Surrogate-model predictions

alpha-quartz SiO2 (P3221), complex of Y on the Si site and a Be_i interstitial by surrogate HSE06 (remark: shallow levels aren't counted) -> ε(+1/-1) above the valence band maximum 6.23 eV